Estimates for ideal, clean interfaces

C15 YPt2(110)/cubic Laves phase PrPt2(100) interface by surrogate r2SCAN+rVV10 → work per unit area to separate the interface into two free surfaces 3.5 J/m²
bcc tungsten(100)/orthorhombic ruthenium diantimonide (101) interface by surrogate r2SCAN+rVV10 (remark: this method failed a lab check: work of separation) → work per unit area to separate the interface into two free surfaces 3.6 J/m²
orthorhombic BaAg2(011)/hexagonal zinc(0001) interface by surrogate r2SCAN+rVV10 → work per unit area to separate the interface into two free surfaces 1.2 J/m²
R-3m CdCN2(01-12) on Cmc21 Ge2ON2(110) by surrogate r2SCAN+rVV10 → work per unit area to separate the interface into two free surfaces 1.3 J/m²
fcc aluminum(110)/tetragonal gold(I) iodide (001) interface by surrogate r2SCAN+rVV10 (remark: this method failed a lab check: work of separation) → work per unit area to separate the interface into two free surfaces 0.3 J/m²
hexagonal lead iodide (0001)/cubic rubidium telluride (111) interface by surrogate r2SCAN+rVV10 → work per unit area to separate the interface into two free surfaces 0.2 J/m²
bcc niobium(110)/tetragonal bismuth oxytelluride (103) interface by surrogate r2SCAN+rVV10 (remark: this method failed a lab check: work of separation) → work per unit area to separate the interface into two free surfaces 3.1 J/m²
A15 trichromium silicide (100)/zinc-blende zinc telluride (100) interface by surrogate r2SCAN+rVV10 (remark: this method failed a lab check: work of separation) → work per unit area to separate the interface into two free surfaces 2 J/m²
sulvanite-type copper tantalum telluride (110)/rhombohedral KDyS2(10-14) interface by surrogate r2SCAN+rVV10 → work per unit area to separate the interface into two free surfaces 0.5 J/m²
c-BN(110)/tetragonal tin(IV) fluoride (001) interface by surrogate r2SCAN+rVV10 → work per unit area to separate the interface into two free surfaces 0.2 J/m²
tetragonal PdHg(111)/tetragonal iron platinum (101) interface by surrogate r2SCAN+rVV10 → work per unit area to separate the interface into two free surfaces 2.6 J/m²
P63/mmc TaS2(0001) on Im-3m K(111) by surrogate r2SCAN+rVV10 → work per unit area to separate the interface into two free surfaces 1.5 J/m²
β-WP2(010)/orthorhombic aluminum tantalate (010) interface by surrogate r2SCAN+rVV10 (remark: this method failed a lab check: work of separation) → work per unit area to separate the interface into two free surfaces 0.5 J/m²
hexagonal vanadium diboride (10-12)/fcc platinum(110) interface by surrogate r2SCAN+rVV10 → work per unit area to separate the interface into two free surfaces 5 J/m²
cubic rubidium hexachlorotellurate (111)/tetragonal platinum(II) sulfide (100) interface by surrogate r2SCAN+rVV10 → work per unit area to separate the interface into two free surfaces 0.7 J/m²
yttrium disilicate (111) (thortveitite type) covered by tin(100) by surrogate r2SCAN+rVV10 (remark: this method failed a lab check: a work of adhesion's change between two substrates) → reversible work per unit area to separate the interface into two free surfaces 0.5 J/m²